Surrogate-model predictions

Calculations on a film of Al<sub>4</sub>CO<sub>4</sub> (010) on Ca<sub>4</sub>P<sub>2</sub>O (001) with surrogate r2SCAN+rVV10 yield a work of separation of 0.7 J/m².

With surrogate r2SCAN+rVV10, we obtain for a film of V (110) on KCl (100) (remark: this method failed a lab check: work of separation) a work of separation of 0.4 J/m².

Calculations on a film of Be (0001) on AuSn (10-10) with surrogate r2SCAN+rVV10 yield a work of separation of 1.4 J/m².

With surrogate r2SCAN+rVV10, we obtain for a film of NiSb (10-10) on BaMg<sub>2</sub>P<sub>2</sub> (0001) (remark: this method failed a lab check: work of separation) a work of separation of 0.9 J/m².

With surrogate r2SCAN+rVV10, we obtain for a film of TiSi<sub>2</sub> (001) [Cmcm] on Y<sub>2</sub>C<sub>3</sub> (110) a work of separation of 2.3 J/m².

With surrogate r2SCAN+rVV10, we obtain for a film of Ta (110) on Cu<sub>2</sub>O (110) (remark: this method failed a lab check: work of separation) a work of separation of 3.3 J/m².

With surrogate r2SCAN+rVV10, we obtain for a film of NaCl (100) on In<sub>4</sub>Se<sub>3</sub> (010) a work of separation of 0.2 J/m².

Calculations on P63/mmc AuSn(10-10) on Im-3m Nb(100) with surrogate r2SCAN+rVV10 yield a work of separation of 3.2 J/m².

Calculations on a film of Hf<sub>3</sub>Al<sub>3</sub>C<sub>5</sub> (0001) on InGaO<sub>3</sub> (0001) with surrogate r2SCAN+rVV10 (remark: this method failed a lab check: work of separation) yield a work of separation of 2.8 J/m².

Calculations on a film of Mo<sub>2</sub>N (100) on YMg (110) with surrogate r2SCAN+rVV10 yield a work of separation of 2.8 J/m².

With surrogate r2SCAN+rVV10, we obtain for a film of Pb (110) on Ba<sub>2</sub>ZnSb<sub>2</sub> (010) (remark: this method failed a lab check: work of separation) a work of separation of 0.7 J/m².

Calculations on tetragonal NbPd3 (001) on top of tetragonal K2PtCl4 (111) with surrogate r2SCAN+rVV10 (remark: this method failed a lab check: work of separation) yield a work of separation of 2.1 J/m².

With surrogate r2SCAN+rVV10, we obtain for a film of Ti<sub>3</sub>Al (10-10) on Co<sub>2</sub>Si (001) a work of separation of 4.4 J/m².

Calculations on P-3m1 Ta2C(01-11) on Ima2 Ba2In2O5(100) with surrogate r2SCAN+rVV10 (remark: this method failed a lab check: work of separation) yield a work of separation of 2.9 J/m².

With surrogate r2SCAN+rVV10, we obtain for Tl (0001) bonded to polar orthorhombic hafnia-structured ZrO<sub>2</sub> (110) (remark: this method failed a lab check: a work of adhesion's change between two substrates) a work of separation of 0.6 J/m².

Calculations on a film of CoB (210) on Au (110) with surrogate r2SCAN+rVV10 yield a work of separation of 2.7 J/m².